Surrogate-model predictions

tetragonal MoO2(101) on CdSnAs2(101) was studied in surrogate r²SCAN+rVV10 (remark: this method failed a lab check: work of separation), where its work per unit area to separate the interface into two free surfaces equals 0.66 J m⁻².
Within surrogate r²SCAN+rVV10, Fm-3m PtIn2(111) on R-3m KNdS2(10-11) (remark: this method failed a lab check: work of separation) is found to have a work per unit area to separate the interface into two free surfaces of 0.58 J m⁻².
Within surrogate r²SCAN+rVV10, NbTe2(10-1) on Ru7B3(10-10) is found to have a work per unit area to separate the interface into two free surfaces of 2.18 J m⁻².
Fe(110)/OsO2(110) was studied in surrogate r²SCAN+rVV10 (remark: this method has passed no lab check, and failed one on pairs that react), where its reversible work per unit area to separate the interface into two free surfaces equals 3.42 J m⁻².